Crystal; Space group; Functional; Hole mass [mₑ]
Zn3Sn2Si4O14; C2/c; ML-r²SCAN+U; 7.7